Q: What does ML-r²SCAN give for MnPt2 (space group I4/mmm)?
A: The interband ε2 at 0.5 eV is 50.

Q: What does ML-r²SCAN give for Y5RhAg4 (space group #123)?
A: The interband ε2 at 0.5 eV is 72.

Q: What does ML-r²SCAN give for Ni8Ir2Pt (space group #12)?
A: The interband ε2 at 0.5 eV is 143.

Task: estimate the ML-r²SCAN result for ThMn2Ge2 (space group #139).
Answer: interband ε2 at 0.5 eV 33

Task: estimate the ML-r2SCAN+rVV10 result for Y8GeP3Te3 (space group R-3m).
Answer: interband ε2 at 0.5 eV 25

Q: What does ML-r²SCAN give for CuIn2S (space group #166)?
A: The interband ε2 at 0.5 eV is 31.

Q: What does ML-r²SCAN give for Hf2Ru3Cu (space group #123)?
A: The interband ε2 at 0.5 eV is 63.

Task: estimate the ML-r²SCAN result for La3Mg3Ga8 (space group #71).
Answer: interband ε2 at 0.5 eV 59

Q: What does ML-r²SCAN give for Ba3Ag2Au (space group Cmmm)?
A: The interband ε2 at 0.5 eV is 11.

Task: estimate the ML-r²SCAN result for Na2GdY9Ag2O4 (space group #111).
Answer: interband ε2 at 0.5 eV 53

Task: estimate the ML-r²SCAN result for NdV2B2 (space group #14).
Answer: interband ε2 at 0.5 eV 59

Task: estimate the ML-r²SCAN result for Y3Ga5Ge10Pt18 (space group #107).
Answer: interband ε2 at 0.5 eV 54

Task: estimate the ML-r²SCAN result for NbVCoIn (space group #216).
Answer: interband ε2 at 0.5 eV 17

Task: estimate the ML-r²SCAN result for RaSrN4 (space group #5).
Answer: interband ε2 at 0.5 eV 28

Task: estimate the ML-r²SCAN result for YbSn (space group P4/mmm).
Answer: interband ε2 at 0.5 eV 68

Task: estimate the ML-r²SCAN result for Y2Pt3Cu (space group #194).
Answer: interband ε2 at 0.5 eV 62

Task: estimate the ML-r²SCAN result for Ta3SiN (space group #221).
Answer: interband ε2 at 0.5 eV 65

Task: estimate the ML-r²SCAN result for NiCu4Au5 (space group #123).
Answer: interband ε2 at 0.5 eV 76

Q: What does ML-r²SCAN give for La3RhPdPtSn3 (space group #174)?
A: The interband ε2 at 0.5 eV is 14.

Task: estimate the ML-r²SCAN result for BaHf2Mg2MnGa2Ag (space group #216).
Answer: interband ε2 at 0.5 eV 45

Task: estimate the ML-r²SCAN result for Sc2Ti2NiGe2Pt (space group #63).
Answer: interband ε2 at 0.5 eV 49

Task: estimate the ML-r²SCAN result for Sr3CaSi4Au4 (space group #14).
Answer: interband ε2 at 0.5 eV 42

Task: estimate the ML-r²SCAN result for La8N (space group Fm-3m).
Answer: interband ε2 at 0.5 eV 114

Task: estimate the ML-r²SCAN result for NbRhGe (space group #194).
Answer: interband ε2 at 0.5 eV 48

Q: What does ML-r²SCAN give for Ti2Pt2Al (space group #127)?
A: The interband ε2 at 0.5 eV is 46.

Q: What does ML-r²SCAN give for MgAgZn2 (space group #59)?
A: The interband ε2 at 0.5 eV is 53.

Q: What does ML-r²SCAN give for Hf3SnY (space group #65)?
A: The interband ε2 at 0.5 eV is 58.

Q: What does ML-r²SCAN give for NiAl4Ge2 (space group #166)?
A: The interband ε2 at 0.5 eV is 25.

Q: What does ML-r²SCAN give for Zr2CuIn3 (space group #8)?
A: The interband ε2 at 0.5 eV is 50.

Q: What does ML-r²SCAN give for Ba2Y2SiIr6 (space group #139)?
A: The interband ε2 at 0.5 eV is 37.

Q: What does ML-r2SCAN+rVV10 give for La8GaSe4O3 (space group #166)?
A: The interband ε2 at 0.5 eV is 47.

Q: What does ML-r²SCAN give for Sr4Ca4AlSn3 (space group #107)?
A: The interband ε2 at 0.5 eV is 7.